Approximate values from a learned model for possibly hypothetical materials.

Bi4Fe2Sb2S13 [Imm2], (010) surface | ML-r2SCAN+rVV10 | ionisation energy 5.22 eV
BaNbO3 [C2/m], (110) surface | ML-r2SCAN+U | ionisation energy 2.95 eV
La2Sn2O7 [C2/m], (20-1) surface | ML-r²SCAN | ionisation energy 6.25 eV
Ca15 O16 Os1 [Cmmm, No. 65], (201) facet | ML-r²SCAN | ionisation energy 2.33 eV
As2 Mg2 Sr1 [P-3m1, No. 164], (10-12) facet | ML-r²SCAN | ionisation energy 4.04 eV
InP [Pbam], (100) surface | ML-r2SCAN+rVV10 | ionisation energy 5.38 eV
Al2 As4 Ga2 Mg2 S1 Te1 [P3m1, No. 156], (11-20) facet | ML-r²SCAN | ionisation energy 5.36 eV
Ca7 Ge1 Sb16 Zn16 [C2/m, No. 12], (001) facet | ML-r²SCAN | ionisation energy 4.50 eV